Crystal & Method & Remark & eWF [eV] \\
\hline
crystalline W3Os in contact with a-HfO2 & ML-DFT-r2SCAN & a learned potential made the glass; this method failed a lab check & 4.19 \\
largely disordered Ni3Zr in contact with a-ZrO2 & ML-DFT-r2SCAN & a learned potential made the glass; this method failed a lab check & 3.81 \\
crystalline copper in contact with a-ZrO2 & ML-DFT-r2SCAN & a learned potential made the glass; this method failed a lab check & 4.18 \\
crystalline NiPt on amorphous HfO2 with 7 O/nm² between them & ML-DFT-r2SCAN & a learned potential made the glass; this method failed a lab check & 6.10 \\
SrTa on amorphous ZrO2 & ML-DFT-r2SCAN & a learned potential made the glass; this method failed a lab check & 3.53 \\
crystalline OsRu in contact with a-Al2O3 & ML-DFT-r2SCAN & a learned potential made the glass; this method failed a lab check & 4.93 \\
crystalline TaWC2 in contact with a-ZrO2 & ML-DFT-r2SCAN & a learned potential made the glass; this method failed a lab check & 4.01 \\
Mo3Ga in contact with a-ZrO2 & ML-DFT-r2SCAN & a learned potential made the glass; this method failed a lab check & 4.08 \\
BaY in contact with a-ZrO2, interfacial oxygen 2 nm⁻² & ML-DFT-r2SCAN & a learned potential made the glass; this method failed a lab check & 3.48 \\
Hf3Mg on amorphous SiO2 & ML-DFT-r2SCAN & a learned potential made the glass; this method failed a lab check & 3.39 \\
AgCa in contact with a-HfSiO4 & ML-DFT-r2SCAN & a learned potential made the glass; this method failed a lab check & 3.69 \\
largely disordered LaPt on amorphous HfSiO4 & ML-DFT-r2SCAN & a learned potential made the glass; this method failed a lab check & 3.70 \\